# A fitted model's guesses for known or invented materials (not simulated directly)

At the ML-r²SCAN+rVV10 with HSE06 band edges level, B1 NdSb (100) on cubic Rb₂S (110) (remark: this method failed a lab check; 4f levels left out) shows a barrier height Φ_Bp of 2.2 eV.